BaTi/amorphous ZrO₂ / ML-DFT-r2SCAN (remark: a learned potential made the glass; this method failed a lab check) / Φm,eff: 3.55 eV
LaIr₅–InGaAs₂ (001) interface / ML-r²SCAN with HSE06 band edges (remark: this method failed a lab check) / n-type Schottky barrier: -0.22 eV
Ru (0001)/rutile-structured SiO₂ (110) interface / ML-r²SCAN+rVV10 with HSE06 band edges / n-type Schottky barrier: 3.80 eV
Pt2 Ti5 (C2/m), (1 1 1) slab / ML-DFT-r2SCAN / E_vac − EF: 3.64 eV
Ga1 Mg2 Mo1 (P4₂/mnm) / ML-DFT-r2SCAN / rigidity modulus: 55 GPa
InAs/Zn₀.₁₈₇₅Cd₀.₆₂₅Mg₀.₁₈₇₅Se heterostructure, coherently strained to (110)-oriented MgTe / ML-HSE06 with spin–orbit coupling (remark: this method failed a lab check) / valence-band offset (InAs minus Zn₀.₁₈₇₅Cd₀.₆₂₅Mg₀.₁₈₇₅Se): 0.88 eV
InₓGa₁₋ₓP (x = 0.6875)/InAs₁₋ₓPₓ (x = 0.9375) heterostructure, coherently strained to (001)-oriented InP / ML-HSE06 with spin–orbit coupling (remark: this method failed a lab check) / valence-band offset (In₀.₆₈₇₅Ga₀.₃₁₂₅P minus InAs₀.₀₆₂₅P₀.₉₃₇₅): 0.07 eV
Pt (111)/InTaO₄ (010) interface / ML-r²SCAN+rVV10 with HSE06 band edges / n-type Schottky barrier: 2.37 eV